Estimates, from a fitted model

Columns: ML-estimated highest phonon frequency [cm⁻¹]; ML-estimated formation enthalpy [eV/atom]
NaYbBr2GeO5 817 -2.0
rhombohedral ErGa3(BO3)4 (R32) 1351 -2.7
DyNbTeO6 888 -2.6
Rb0.6Cs0.4AgF3 489 -2.0
Pb2NiTeS6 386 -0.31
RbKRhC2 1788 -0.03
Na2TiO3 766 -2.7
Cs6BAs2P 707 -0.51
Ca0.96Ba0.04CuO2 588 -2.0
SmGaGe 241 -0.74
CdS7Ga4 398 -0.9
Eu2Ge2O7 849 -2.7
KAl(NH2)4 3403 -0.50
HgC2S4 1364 0.13
Ag0.91Cu0.09I 145 -0.32
trigonal Mg4O9P1.6V0.4 (P-3c1) 1100 -3.0
KRhO2 551 -1.3
CsCdCO3F 1462 -1.9
Sr2ZrSnO6 769 -3.1
Sc2Se3 284 -1.9
K2NiC2 1816 0.02
AlN5O14 1799 -0.57
Pa-3 Li0.4NiS1.6 421 -0.63
Mg2As0.42P1.58O7 1217 -2.7
Im-3m Ta0.71Mo0.29 219 -0.12
K2GeO2 664 -1.7
Sr2CaCrO6 815 -2.8
SnAs2 220 -0.08
Na0.97Li0.03TaO3 906 -2.9
elemental fluorine 1108 -0.22
Y2Ti4O11 837 -3.5
RhClO 602 -0.9